Properties predicted by machine learning (not first-principles results)

ML-r2SCAN meta-GGA gives tetragonal Mg₃BeTe₄ [I-42m] a G-modulus of 18 GPa.
ML-HSE06 with spin–orbit coupling predicts that an InₓGa₁₋ₓAs (x = 0.3125)/InₓAl₁₋ₓAs (x = 0.3125) heterostructure on a (001) InP substrate (remark: this method failed a lab check) has a valence-band offset (In₀.₃₁₂₅Ga₀.₆₈₇₅As minus In₀.₃₁₂₅Al₀.₆₈₇₅As) of 0.4 eV.
ML-r2SCAN meta-GGA gives tetragonal Y₅LaAu₆ [I-4m2] a predicted E_gap of 0.0 eV.
ML-r2SCAN+rVV10 with HSE06 band edges predicts that Pnma Co2Si(101) on Pnma MgB4(100) (remark: this method failed a lab check) has an n-type SBH of 1.1 eV.
ML-r2SCAN meta-GGA predicts that tetragonal Sn₂HfO₆ [P4₂/mnm] has a K_0 of 215 GPa.
ML-r2SCAN meta-GGA gives AgTiO3 [P21/m] (remark: without LO-TO splitting) a maximum zone-center phonon frequency (no LO-TO splitting) of 759 cm-1.
ML-r2SCAN with HSE06 band edges gives the CrP₂/Si(001) interface, with segregated P (remark: this method failed a lab check) an n-type SBH of 0.4 eV.
ML-r2SCAN meta-GGA gives the Ru(Hg) alloy at 500 K a free energy of grain boundary segregation of -0.9 eV.
ML-r2SCANh predicts that tetragonal Sr₃CaF₈ [I4/mmm] has a static ε_r of 7.
ML-HSE06 hybrid DFT predicts that Ag6TcF12 [R-3] has a predicted E_gap of 0.0 eV.
ML-r2SCAN on a learned potential's paths predicts that migration of the yttrium vacancy in orthorhombic YRhAl [Cmcm] (path: the easiest) has a migration energy barrier of 1.2 eV.
ML-r2SCAN+rVV10 gives the cubic Mo₃Ge(110)/cubic Si(111) interface (remark: this method failed a lab check) a work per unit area to separate the interface into two free surfaces of 4.2 J m-2.